Machine-learning estimates, not calculations

Hf0.5Zr0.5O2 in hafnia's polar orthorhombic form, with Hf and Zr in alternate (001) planes, Mg_Zr-Si_Zr complex by ML-estimated HSE06 -> reaction energy gain for Mg_Zr(-2) + Si_Zr(0) → Mg_Zr–Si_Zr(-2) 0.48 eV
wurtzite ZnO, F on the O sublattice next to substitutional As on the Zn site by surrogate HSE06 -> charge-neutral pair binding energy -0.26 eV
o-HfO2 (space group Pca21), Ta at a Hf site next to an extra, interstitial N atom by ML-HSE06 -> binding energy (positive if they attract) (Ta_Hf(-2) + N_i(-1) → Ta_Hf–N_i(-3)) 0.37 eV
BN (space group F-43m), first-neighbour pair formed by one C atom in place of a host B atom and substitutional Ca on the B site by ML-predicted HSE06 -> binding energy (positive if they attract) (C_B(+1) + Ca_B(-1) → C_B–Ca_B(0)) 1.25 eV